Neural-network predictions.

compound, theory, remark, electron barrier from the first layer into the second [eV]
Al0.3125Ga0.6875As0.75P0.25/AlAs0.5P0.5 heterojunction on a (001) AlAs0.5P0.5 substrate, ML-HSE06 + spin-orbit coupling, this method failed a lab check, -0.44
In0.75Ga0.25As0.8125P0.1875/InAs0.875Sb0.125 heterojunction on a (001) ZnTe substrate, ML-HSE06 + spin-orbit coupling, this method failed a lab check, -0.10
In0.8125Ga0.1875As/Hg0.375Cd0.625S on InAs(001), ML-HSE06 + spin-orbit coupling, this method failed a lab check, 0.03
In0.125Ga0.875As0.125Sb0.875/Hg0.25Zn0.25Cd0.5Te on GaSb(001), ML-HSE06 + spin-orbit coupling, this method failed a lab check, 0.14
In0.5Al0.0625Ga0.4375As/Ge on Al0.25Ga0.75P(001), ML-HSE06 + spin-orbit coupling, this method failed a lab check, 0.22
In0.1875Al0.0625Ga0.75As/Al0.25Ga0.75As0.25P0.75 heterojunction on a (001) In0.375Al0.625As substrate, ML-HSE06 + spin-orbit coupling, this method failed a lab check, 0.28
Al0.4375Ga0.5625Sb/CdSe heterojunction on a (001) In0.1875Al0.8125Sb substrate, ML-HSE06 + spin-orbit coupling, this method failed a lab check, -0.94
Al0.125Ga0.875P0.6875Sb0.3125/In0.3125Al0.6875P heterojunction on a (001) GaP substrate, ML-HSE06 + spin-orbit coupling, this method failed a lab check, -0.23
Zn0.8125Cd0.1875S0.1875Se0.8125/Ge heterojunction on a (110) GaAs substrate, ML-HSE06 + spin-orbit coupling, this method failed a lab check, 0.07
In0.75Al0.25P/Hg0.0625Mg0.9375S on InP(001), ML-HSE06 + spin-orbit coupling, this method failed a lab check, 0.22
In0.75Ga0.25P/In0.9375Ga0.0625As0.3125P0.6875 heterojunction on a (110) InP substrate, ML-HSE06 + spin-orbit coupling, this method failed a lab check, -0.08
GaAs0.875Sb0.125/GaAs0.8125P0.1875 heterojunction on a (110) GaAs0.25P0.75 substrate, ML-HSE06 + spin-orbit coupling, this method failed a lab check, 0.23
In0.625Ga0.375Sb/InAs heterojunction on a (001) InAs substrate, ML-HSE06 + spin-orbit coupling, this method failed a lab check, -0.75
In0.375Ga0.625As0.3125Sb0.6875/In0.75Al0.25As on In0.375Al0.625As(001), ML-HSE06 + spin-orbit coupling, this method failed a lab check, -0.29
In0.625Al0.375As0.75Sb0.25/AlAs heterojunction on a (001) InAs substrate, ML-HSE06 + spin-orbit coupling, this method failed a lab check, 0.26
GaAs/In0.0625Al0.25Ga0.6875As0.5P0.5 heterojunction on a (110) GaAs substrate, ML-HSE06 + spin-orbit coupling, this method failed a lab check, 0.30
In0.4375Ga0.5625As/In0.9375Al0.0625As0.75P0.25 on In0.25Al0.75As(001), ML-HSE06 + spin-orbit coupling, this method failed a lab check, -0.02
In0.3125Ga0.6875As0.75Sb0.25/In0.5625Ga0.4375As heterojunction on a (001) GaSb substrate, ML-HSE06 + spin-orbit coupling, this method failed a lab check, -0.10
InAs0.3125P0.6875/In0.3125Al0.6875As heterojunction on a (001) InP substrate, ML-HSE06 + spin-orbit coupling, this method failed a lab check, 0.65
Zn0.1875Cd0.8125S0.625Se0.375/AlAs0.4375Sb0.5625 heterojunction on a (001) GaSb substrate, ML-HSE06 + spin-orbit coupling, this method failed a lab check, 0.87
In0.5625Al0.25Ga0.1875As/Al0.25Ga0.75As0.0625Sb0.9375 heterojunction on a (001) GaSb substrate, ML-HSE06 + spin-orbit coupling, this method failed a lab check, 0.72
Al0.75Ga0.25N/In0.25Al0.75N heterojunction on a (0001) AlN substrate, ML-HSE06 + spin-orbit coupling, this method failed a lab check, -1.03
In0.4375Ga0.5625As/In0.0625Al0.9375As0.25P0.75 heterojunction on a (001) InP substrate, ML-HSE06 + spin-orbit coupling, this method failed a lab check, 0.36
In0.5Ga0.5As0.5P0.5/Zn0.375Cd0.5Mg0.125Se heterojunction on a (001) Zn0.375Cd0.625Se substrate, ML-HSE06 + spin-orbit coupling, this method failed a lab check, 0.07